Li3AgIn4Te4S4 (R3m) was studied in ML-r2SCAN+rVV10, where its bulk modulus equals 49.8 GPa.

Y6Mn3V3Sn10Ru18 (P4/mmm) was studied in ML-r²SCAN, where its predicted band gap E_g equals 0.00 eV.

Within ML-r2SCAN+rVV10, glassy Ta–Ge–O (25.8 at.% Ta, 3.2 at.% Ge and 71 at.% O) (remark: a learned potential made the glass) is found to have an energy of formation ΔE_f of -2.90 eV atom⁻¹.

Within ML-r²SCAN, a (101) slab of orthorhombic PbSmO(BO3) (Pnma) (remark: 4f levels left out) is found to have an E_vac − E_VBM of 5.56 eV.

One calcium and one germanium atom with their lattice sites swapped in rhombohedral CaGeSi (R-3m) (charge: 0) was studied in ML-r²SCAN, where its close anti-site pair energy equals 3.41 eV.

Within ML-r²SCAN, a (10-12) slab of hexagonal Ca2CoGa3 (P63/mmc) is found to have an electron work function of 3.00 eV.

Within ML-r2SCAN+rVV10, the (001) surface of Mg4Sb2O (I4/mmm) is found to have an E_vac − E_VBM of 4.26 eV.

Within ML-r2SCAN and r2SCAN+rVV10, Ca2TeSe (P-6m2) is found to have an ε_s of 11.2.

Within ML-HSE06, amorphous As11S9Se80 (remark: a learned potential made the glass) is found to have a predicted electronic band gap ignoring tail states of 2.24 eV.

monoclinic K4La2Ti3Tl2Sn3O20 (P21/c) was studied in ML-GW (G0W0 from r2SCAN), where its predicted band gap E_g equals 3.17 eV.

Within ML-r²SCAN, a (11-1) slab of triclinic NaNdF4 (P-1) (remark: 4f levels left out) is found to have an E_vac − E_VBM of 8.41 eV.

Within ML-HSE06, monoclinic BV3O9 (C2/c) is found to have a clamped-ion dielectric permittivity ε(∞) of 3.68.

Within ML-r2SCAN+rVV10, P4/nmm SnO(001) on C2/c ZnSiO3(110) (remark: this method failed a lab check) is found to have a work of separation W_sep of 0.52 J m-2.

Within ML-HSE06+SOC, AlSb/In0.1875Al0.3125Ga0.5Sb on Zn0.25Cd0.75Se(001) (remark: this method failed a lab check) is found to have a band offset CBM(second layer) − CBM(first layer) of -0.01 eV.

monoclinic Fe2As2O7 (P21/c) was studied in ML-r2SCAN+U, with HSE06's ε∞, where its ε_s equals 10.3.

A tungsten-on-niobium substitution in monoclinic InNbO4 (P2/c) was studied in ML-DD-RSH-CAM (remark: further charges may be stable), where its E(0/−) - E_VBM equals 5.06 eV.

bilayer LuAgP2Te6 was studied in ML-r2SCAN+rVV10 (remark: this method failed a lab check), where its ideal work of separation equals 0.289 J m-2.

triclinic Ba3GdAl2Bi3O12 (P1) was studied in ML-r2SCAN, quasi-harmonic to first order, where its α_V/3 at 300 K (r2SCAN) equals 9.7 ppm/°C.

1L-GaS on an AuIn2(111) electrode was studied in ML-r2SCAN+rVV10, where its unrelaxed W_sep equals 0.28 J m-2.

Within ML-r²SCAN, Hf2Cu on AlN(10-10) is found to have an interface energy per unit area of 1.43 J m-2.

Within ML-r2SCAN+rVV10, orthorhombic SrTa3CN7 (Pmn21) is found to have a hole effective mass m_h* of 1.66 mₑ.

Interstitial P in Pd5P8S2 (P21/c) was studied in ML-HSE06 (remark: further charges may be stable), where its E(+/0) - E_VBM equals 0.88 eV.

monoclinic C14H13N3O (P21) was studied in ML-r2SCAN+rVV10, where its electron effective mass m* equals 6.4 mₑ.

Within ML-r²SCAN, monoclinic Mn3FeGe3 (Cm) is found to have a bulk modulus of 89 GPa.